{"compound": "orthorhombic MgCuScTeS2", "space_group": "Cmcm, orthorhombic", "method": "ML-r2SCAN + SOC", "spin-splitting energy ΔE (CB) [meV]": 0.0}
{"compound": "Li2MoO4", "space_group": "Fd-3m", "method": "ML-r2SCAN + SOC", "spin-splitting energy ΔE (CB) [meV]": 0.0}
{"compound": "rhombohedral C12H30IKHf6O6", "space_group": "R-3, rhombohedral", "method": "ML-r2SCAN + SOC", "spin-splitting energy ΔE (CB) [meV]": 0.0}
{"compound": "monoclinic BaAlSbSe4", "space_group": "P2_1/m, monoclinic", "method": "ML-r2SCAN + SOC", "spin-splitting energy ΔE (CB) [meV]": 0.0}
{"compound": "triclinic Rb2Al3GaGeTe9", "space_group": "P1, triclinic", "method": "ML-r2SCAN + SOC", "spin-splitting energy ΔE (CB) [meV]": 4.1}
{"compound": "monoclinic K2CaAs2O6", "space_group": "C2/m, monoclinic", "method": "ML-r2SCAN + SOC", "spin-splitting energy ΔE (CB) [meV]": 0.0}
{"compound": "La2Mg3Be4F20", "space_group": "C2/m", "method": "ML-r2SCAN + SOC", "spin-splitting energy ΔE (CB) [meV]": 0.0}
{"compound": "orthorhombic KB3N2H12", "space_group": "Cmcm, orthorhombic", "method": "ML-r2SCAN + SOC", "spin-splitting energy ΔE (CB) [meV]": 0.0}
{"compound": "trigonal CsKLiN", "space_group": "P-3m1, trigonal", "method": "ML-r2SCAN + SOC", "spin-splitting energy ΔE (CB) [meV]": 0.0}
{"compound": "triclinic NH4Zn4(NH3)(VO4)3", "space_group": "P-1, triclinic", "method": "ML-r2SCAN + SOC", "spin-splitting energy ΔE (CB) [meV]": 0.0}
{"compound": "C21H14BrFO2S", "space_group": "P-1", "method": "ML-r2SCAN + SOC", "spin-splitting energy ΔE (CB) [meV]": 0.0}
{"compound": "triclinic C6H17Cl3GeS2P2", "space_group": "P-1, triclinic", "method": "ML-r2SCAN + SOC", "spin-splitting energy ΔE (CB) [meV]": 0.0}
{"compound": "monoclinic CsLiWO4 (lithium cesium tungstate)", "space_group": "Cc, monoclinic", "method": "ML-r2SCAN + SOC", "spin-splitting energy ΔE (CB) [meV]": 1.6}
{"compound": "monoclinic Ca5SnSb2", "space_group": "C2/c, monoclinic", "method": "ML-r2SCAN + SOC", "spin-splitting energy ΔE (CB) [meV]": 0.0}
{"compound": "triclinic C16H12F3PO4", "space_group": "P-1, triclinic", "method": "ML-r2SCAN + SOC", "spin-splitting energy ΔE (CB) [meV]": 0.0}
{"compound": "monoclinic La2(TeO4)3", "space_group": "C2/c, monoclinic", "method": "ML-r2SCAN + SOC", "spin-splitting energy ΔE (CB) [meV]": 0.0}